Estimates, from a fitted model

# ML-estimated Debye temperature [K]
Co7B3 | 550
CeB4Fe4 | 570
SrNa2GeSe4 | 210
MgNiAs2O7 | 490
SrMn2 | 240
Eu2Sn5Cu2 | 210
Gd4TmAl (F-43m, cubic) | 190
Li0.88Nb3O0.19N3.81 | 550
Ce0.7Y0.3 | 150
LaS3 | 280
Nb3Co7 | 450
Ta4Pd3O16 | 440
LaMgSn | 250
LaY2Rh2 | 180
K10Cr6C2O27 | 280
CeRu4Si6 | 460
Zr0.05Pt0.95 | 240
LiGeAu2 | 170
BaMo2Si2C | 380
YFe2SiSe | 330
EuMgBi2 (I4/mmm, tetragonal) | 150
Tl2N8O7 | 180
Lu3Cu2Se4 | 230
YNi2Bi2Se2O4 (I4/mmm, tetragonal) | 250